Estimated by a model fitted to DFT

| Formula | Symmetry | System | Functional | Remark | Result |
|---|---|---|---|---|---|
| α-Al2O3 | R-3c | Li on the Al site paired with substitutional Mg on the Al sublattice | estimated HSE06 | - | binding energy (positive if they attract) (Li_Al(+1) + Mg_Al(+1) → Li_Al–Mg_Al(+2)) 0.56 eV |
| m-HfO2 | - | Sn on the Hf sublattice paired with Cu occupying one Hf site at nearest-neighbour distance | estimated HSE06 | shallow levels aren't counted | position of the -3/-5 level above the VBM 4.99 eV |